Estimated by a model fitted to DFT

ML-estimated HSE06 gives the Fe_Al-Cu_i pair in α-Al2O3 (R-3c) (remark: shallow levels aren't counted) a position of the +3/+2 level above the VBM of 0.57 eV.